# Surrogate-model predictions (not simulated directly)

Formula  Space group  Method  Interband ε_2 at 3 eV
Pd5Zn2V2  C2/m  ML-DFT (r2SCAN)  16.1
BaNiIr  Imma  ML-DFT (r2SCAN)  12.7
La10Co2Sn4Ge3Pt  Cm  ML-DFT (r2SCAN)  13.0
Ca6Ga3Si2GePd18  P-42m  ML-DFT (r2SCAN)  9.1
Ba2PdZn6  P-3m1  ML-DFT (r2SCAN)  8.2
ThSnTe  I4/mmm  ML-r²SCAN+rVV10  15.5
Sc2Cu3AgSn4  Cmc2_1  ML-DFT (r2SCAN)  16.8
La2Ag6Tm  R-3m  ML-DFT (r2SCAN)  6.15
Nb2Ni7AgPt2  Immm  ML-DFT (r2SCAN)  21.2
ZrIr2Ga5  I4/mmm  ML-DFT (r2SCAN)  16.5
HfCrMn4  F-43m  ML-DFT (r2SCAN)  16.6
MoRh2Pt  I-4m2  ML-DFT (r2SCAN)  31.4